Values estimated by a neural network for known or invented materials (not simulated directly).

At the ML model of the study of adsorption in HSE06+D4 (starting from r²SCAN's structures) level, a (0001)-oriented NZr5 surface (space group R-3m, No. 166) shows an energy of adsorption of CO from the D4-corrected HSE06 hybrid functional of -3.73 eV.
According to ML-r²SCAN with HSE06 band edges, Al on the Si site in Hf2N4Si (space group P-3m1, No. 164) (remark: further charges may be stable) has a (0/-) thermodynamic transition level above the valence band edge of 0.16 eV.
At the ML-r2SCAN level, BiO3Y3 (space group C2/m, No. 12) shows a formation energy per atom of -3.05 eV per atom.
According to ML-r²SCAN+rVV10, a film of lead(001) on lanthanum oxyorthosilicate (−101) (remark: this method failed a lab check) has a work of separation W_sep of 0.45 J/m^2.
According to ML-r2SCAN, La3YInPb (space group P2/c) has an estimated energy gap of 0.00 eV.
At the ML-r2SCAN level, C7H7NO4S (space group P21/c) shows an average lattice thermal conductivity κL at 300 K without isotope scattering (Boltzmann transport equation, r2SCAN) of 1.43 W/(m·K).
At the ML-r2SCAN level, a TiPt gate on amorphous hafnium oxide (remark: a learned potential made the glass) shows an unrelaxed work of separation of 3.36 J/m^2.
At the ML-r²SCAN+rVV10 level, AlCsS2 (space group P63/mmc, No. 194) (temp. 300 K) shows a lattice thermal conductivity κ_pure of isotopically pure material of 4.4 W/(m·K).
At the ML-r2SCAN level, AgCu14Al (space group P2/m) shows a formation energy per atom of 0.00 eV per atom.
According to ML-r2SCAN, CaSb2Te4 (space group R3m, No. 160) has an effective mass of electrons of 0.29 m_0.
At the ML-r2SCAN level, non-crystalline Si₀.₄₅Ti₀.₃Sr₀.₁₇La₀.₀₈O₁.₇₉ (remark: a learned potential made the glass) shows a static relative permittivity of 11.5.
According to ML-HSE06 with spin–orbit coupling, Zn0.875Cd0.125S0.3125Se0.6875/In0.1875Ga0.8125As0.75Sb0.25 on GaAs(001) (remark: this method failed a lab check) has a conduction band offset (second layer relative to the first layer) of -0.14 eV.
According to ML-r2SCAN, strontium monogermanide deposited on O-terminated diamond(100) has an interface energy per unit area of -3.80 J/m^2.
At the ML-r2SCAN level, the (110) surface of ScNiGe3 (space group Cmmm) shows an E_vac − EF of 4.41 eV.
At the ML-r2SCAN level, the (Al_Y + Y_Al) defect complex in Al3N4Y (space group Cm, No. 8) (charge: 0) shows a ΔE for site exchange of a nearby atom pair of -1.20 eV.
According to ML-r²SCAN with HSE06 band edges, N on the O site in LaO6RhSrTi (space group P21, No. 4) (in the growth regime where the defect forms most readily) (remark: further charges may be stable) has a formation energy (EF = Eg/2) of 3.36 eV.